Neural-network predictions for materials that may not exist (not simulated directly).

crystal	symmetry	method	work function [eV]
monoclinic TaZrO4(1 1 -2) surface	P21/c, monoclinic	ML-r²SCAN+rVV10	3.66